The (001) surface of CaSc2Ni [Pnma] was studied in ML-RPBE, where its energy of adsorption of OH (GGA-RPBE) equals -2.31 eV. a SmRh(100)/SrNbO3(100) junction, fit 4 was studied in ML-r2SCAN+rVV10 (remark: this method failed a lab check), where its ideal work of separation equals 2.58 J m⁻². The (010) surface of CaCo3(P2O7)2 [P21/c] was studied in ML-r2SCAN+U, where its ionization potential (IP) equals 6.50 eV. LiNiF3 [No. 221] was studied in ML-r²SCAN, where its static dielectric constant equals 8.7. A neutral missing oxygen atom in TcC3O3Cl [No. 217] (O-rich regime) was studied in ML-r²SCAN, where its formation enthalpy equals 4.60 eV. Within an ML model of the study of adsorption in HSE06 (starting from r2SCAN's structures), the (10-11) facet of CrNiP2 [No. 194] is found to have a HSE06-calculated hydrogen adsorption energy ΔE_H of -0.39 eV. Within ML-r²SCAN, chlorine in hexagonal close-packed cobalt at 550 K is found to have a ΔG_seg at grain boundaries of -1.12 eV. Within ML-r²SCAN, a-ZrO2 with a largely disordered Ni3Ti metal gate, with 2 interfacial O atoms per nm² (remark: a learned potential made the glass; this method failed a lab check) is found to have an effective work function of 3.96 eV. Within ML-HSE, AlSiO3 [No. 193] is found to have an estimated band gap of 6.28 eV. Within ML-GGA-PBEsol, Nd3ThBe8N11 [Cm] is found to have a B_0 of 166 GPa. Within ML-r²SCAN, FeCo11Pt2 [I4/mmm] is found to have a Drude plasma frequency of 5.73 eV. Hf2TaC3 [No. 12] was studied in ML-r²SCAN, where its elastic shear modulus equals 219 GPa. a-Sc35.8Ti3.5O60.7 was studied in ML-r2SCAN+rVV10 (remark: a learned potential made the glass), where its Young's modulus E equals 138 GPa. Within ML-r²SCAN, SmNi2P2 [No. 62] is found to have a B_0 of 146 GPa. Within ML-r²SCAN, a-SiO2/(Mo,Ba)O_x/a-HfO2 (Mo:Ba = 75:25 in the interlayer) (remark: a learned potential made the glass; this method failed a lab check; the HfO2 is largely crystalline) is found to have a threshold voltage shift ΔV_th of -0.675 V. The (100) facet of BaBiFeS4 [No. 12] (from the bulk band edges) was studied in ML-HSE, where its ionization potential (IP) equals 5.82 eV.